Estimates, from a fitted model

For each compound: ML-estimated dielectric constant ε_∞; ML-estimated melting temperature [K]; ML-estimated band gap energy [electron volts]; ML-estimated linear thermal expansion coefficient [10⁻⁶/K]; ML-estimated characteristic Debye temperature [K]
Ga0.78In0.22P (F-43m) | 9.1 1469 2.23 5.3 401